Surrogate-model predictions

GaP, Ag_Ga-Si_P associate
functional: ML-estimated HSE06
binding energy of the complex for neutral pair from neutral constituents (> 0 is attractive): 0.69 eV

c-BN, Ti_B-Y_B associate
functional: ML-predicted HSE06
binding energy of the complex for Ti_B• + Y_B× → (Ti_B–Y_B)• (> 0 is attractive): 0.42 eV